compound  symmetry  method  conduction-band effective mass along c [m_0]
orthorhombic Cl6 Mg1 Na2  Immm  ML-r2SCAN+U+rVV10  2.5